Sr3Zn2Sb12Ru19 (No. 107) | ML-r2SCAN | enthalpy of formation: -0.23 eV atom⁻¹